CuAu-type NbIr(101)/orthorhombic Sr2PdO3(001) interface by ML-r2SCAN+rVV10 with HSE06 band edges (remark: this method failed a lab check) → p-SBH 1.59 eV
face-centered cubic Pt(100)/tetragonal MgAs4(100) interface, coincidence cell 2 by ML-r2SCAN+rVV10 with HSE06 band edges (remark: this method failed a lab check) → p-SBH 0.53 eV
Fd-3m TiW(100) [bcc (100)] on Pbca ZnAs(001) by ML-r2SCAN+rVV10 with HSE06 band edges (remark: this method failed a lab check) → p-SBH 0.28 eV
I4/mcm Ta2B(001) on I4/mmm Ca4Bi2O(001) by ML-r2SCAN+rVV10 with HSE06 band edges (remark: this method failed a lab check) → p-SBH 0.79 eV
cubic Nb3Ge(110)/cubic SiC2N4(100) interface by ML-r2SCAN+rVV10 with HSE06 band edges (remark: this method failed a lab check) → p-SBH 2.79 eV
P63/mmc Dy(0001) on P4/nmm TmOI(001), fit 2 by ML-r2SCAN+rVV10 with HSE06 band edges (remark: this method failed a lab check; 4f levels left out) → p-SBH 3.68 eV
body-centered cubic Nb(110)/normal spinel MgIn2S4(100) interface by ML-r2SCAN+rVV10 with HSE06 band edges (remark: this method failed a lab check) → p-SBH 2.44 eV
tetragonal NbP(001)/trigonal CaMg2Bi2(0001) interface by ML-r2SCAN+rVV10 with HSE06 band edges (remark: this method failed a lab check) → p-SBH 0.24 eV
tetragonal Zr2Ni(211)/rhombohedral TlBiTe2(10-14) interface by ML-r2SCAN+rVV10 with HSE06 band edges (remark: this method failed a lab check) → p-SBH 0.36 eV
face-centered cubic Pt(111)/rhombohedral SnSb2Te4(0001) interface by ML-r2SCAN+rVV10 with HSE06 band edges (remark: this method failed a lab check) → p-SBH 0.16 eV
tetragonal Pd4Se(100)/monoclinic YTaO4(010) interface by ML-r2SCAN+rVV10 with HSE06 band edges (remark: this method failed a lab check) → p-SBH 4.18 eV
cubic YP(100)/cubic ZnO(100) interface by ML-r2SCAN+rVV10 with HSE06 band edges (remark: this method failed a lab check) → p-SBH 2.34 eV
bct In(101)/rhombohedral KBrO3(11-20) interface, coincidence cell 2 by ML-r2SCAN+rVV10 with HSE06 band edges (remark: this method failed a lab check) → p-SBH 3.61 eV
fcc Cu(111)/loellingite FeAs2(101) interface by ML-r2SCAN+rVV10 with HSE06 band edges (remark: this method failed a lab check) → p-SBH 0.59 eV
cubic RuAl(110)/cubic Th3P4(100) interface by ML-r2SCAN+rVV10 with HSE06 band edges (remark: this method failed a lab check) → p-SBH 0.59 eV
CsCl-type YAg(110)/tetragonal PbTiO3(100) interface by ML-r2SCAN+rVV10 with HSE06 band edges (remark: this method failed a lab check) → p-SBH 2.68 eV
α-Tl(10-11)/rhombohedral RbTmO2(0001) interface by ML-r2SCAN+rVV10 with HSE06 band edges (remark: this method failed a lab check; 4f levels left out) → p-SBH 0.86 eV
orthorhombic Hf3AlN(001)/cubic NbRuSb(110) interface by ML-r2SCAN+rVV10 with HSE06 band edges (remark: this method failed a lab check) → p-SBH 0.65 eV
rutile-type RuO2(101)/NaCl-type TbN(100) interface by ML-r2SCAN+rVV10 with HSE06 band edges (remark: this method failed a lab check; 4f levels left out) → p-SBH 0.36 eV
Im-3m Mo(110) on P63mc GaN(11-20) by ML-r2SCAN+rVV10 with HSE06 band edges (remark: this method failed a lab check) → p-SBH 2.30 eV
tetragonal YB4(001)/cubic InSb(100) interface by ML-r2SCAN+rVV10 with HSE06 band edges (remark: this method failed a lab check) → p-SBH 0.16 eV
H-phase Ti2AlN(0001)/orthorhombic Ca2Ga2O5(010) interface by ML-r2SCAN+rVV10 with HSE06 band edges (remark: this method failed a lab check) → p-SBH 3.69 eV
tetragonal Mn2Au(001)/tetragonal KN3(101) interface by ML-r2SCAN+rVV10 with HSE06 band edges (remark: this method failed a lab check) → p-SBH 3.35 eV
I41md NbAs(103) on P21/c Sr2B2O5(001) by ML-r2SCAN+rVV10 with HSE06 band edges (remark: this method failed a lab check) → p-SBH 3.74 eV